Learned estimates of DFT results for materials that may not exist (not calculations):

[ML-r2SCAN with spin–orbit coupling] Cs2YFeO4 [Fd-3m, #227]: spin-splitting parameter α of the conduction band = 0.0000 eV Å
[ML-r2SCAN with spin–orbit coupling] Mg5Zr4AlH3O16 [Pmm2]: spin-splitting parameter α of the conduction band = 0.0556 eV Å
[ML-r2SCAN with spin–orbit coupling] Ag2CuTaS4 [Fddd]: spin-splitting parameter α of the conduction band = 0.0000 eV Å
[ML-r2SCAN with spin–orbit coupling] RbMgI3 [Cmcm, #63]: spin-splitting parameter α of the conduction band = 0.0000 eV Å
[ML-r2SCAN with spin–orbit coupling] Cs5InCl6 [C2/m, #12]: spin-splitting parameter α of the conduction band = 0.0000 eV Å
[ML-r2SCAN with spin–orbit coupling] TlCu2ICl2 [P21/m, #11]: spin-splitting parameter α of the conduction band = 0.0000 eV Å
[ML-r2SCAN with spin–orbit coupling] C10H8Al2N4F4 [C2/m]: spin-splitting parameter α of the conduction band = 0.0000 eV Å
[ML-r2SCAN with spin–orbit coupling] Rb2LiAlF6 [Fm-3m, #225]: spin-splitting parameter α of the conduction band = 0.0000 eV Å
[ML-r2SCAN with spin–orbit coupling] C6H6N4 [I4/mmm, #139]: spin-splitting parameter α of the conduction band = 0.0000 eV Å
[ML-r2SCAN with spin–orbit coupling] NASICON-type LiZr2(PO4)3 [R-3c, #167]: spin-splitting parameter α of the conduction band = 0.0000 eV Å
[ML-r2SCAN with spin–orbit coupling] CsRbNbPtNO4 [P3, #143]: spin-splitting parameter α of the conduction band = 0.1642 eV Å
[ML-r2SCAN with spin–orbit coupling] Al2Ag2As2Se6S [P21, #4]: spin-splitting parameter α of the conduction band = 0.1141 eV Å
[ML-r2SCAN with spin–orbit coupling] La2Hg2Te2O11 [C2]: spin-splitting parameter α of the conduction band = 0.0623 eV Å
[ML-r2SCAN with spin–orbit coupling] K2SnCl6 [P4/mnc, #128]: spin-splitting parameter α of the conduction band = 0.0000 eV Å
[ML-r2SCAN with spin–orbit coupling] BeSiB2N4 [Cc, #9]: spin-splitting parameter α of the conduction band = 0.0384 eV Å
[ML-r2SCAN with spin–orbit coupling] AgZnScF6 [P-31c, #163]: spin-splitting parameter α of the conduction band = 0.0000 eV Å